We used a machine-learned model to estimate what the named method would give for every value below; these are not calculations or measurements. Some random noise has been added.

Using estimated r2SCAN, we find that the dopant segregation energy for Rh2Sb on Si(110) with an extra Pd atom between lattice sites at the interface (remark: an idealized interface) is -1.6 eV.
Result for the Sn(100)/Ti-ended Ti2GaC(0001) (211 MAX structure) interface with N at 8.2 atoms per nm² (remark: not checked against measurements), estimated r2SCAN level, relaxed adhesion energy (work per area to split the interface, minimized over which surface keeps the impurity): about 0.85 J/m².
Estimated HSE06 predicts the interstitial trapping energy for a monovacancy with one B substituted in its first shell in germanium after capturing the B_i defect (remark: all defects neutral) to be 5.78 eV.
Modelling Ag(111)/Sr-ended orthorhombic perovskite-type SrHfO3(010) with 4.0 atoms/nm² of C between film and substrate (remark: this method failed a lab check: a work of adhesion's change between two substrates) with estimated r2SCAN+rVV10, one finds that the relaxed interfacial work of separation is 1.3 J/m².
For a single Se atom replacing Si at the buried interface of Ta (bcc)-covered SiGe(110) (remark: an idealized interface), estimated r2SCAN gives the interfacial segregation energy as about -2.3 eV.
The estimated r2SCAN value of the relaxed film-substrate work of separation for a film of Cu(111) on HfO2(111) (baddeleyite structure) with 12.3 atoms of Mn per square nanometre at the interface (remark: not checked against measurements) is about 2.0 J/m2.
When Sr(111) on TiAl-ended antiperovskite-type Ti3AlC(001) with 5.1 N atoms per square nanometre trapped beneath the film (remark: this method has passed no lab check, and failed one on pairs that react) is treated with estimated r2SCAN+rVV10, the relaxed interfacial work of separation is 1.1 J/m2.
In this work, the neutral-state binding energy for the first-neighbour pair formed by Ca occupying one Zn site and a single Hf interstitial in zinc-blende ZnSe at the estimated HSE06 level is 0.5 eV.
